Estimates for ideal, clean interfaces

Crystal, Functional, Remark, W_sep [J/m²]
Ti3O(10-10) (P-31c)/Ag3Sn(100) (Pmmn), ML-r2SCAN+rVV10, -, 2.4
HoTl(110) (Pm-3m)/TlI(001) (Cmcm), ML-r2SCAN+rVV10, this method failed a lab check: work of separation, 0.9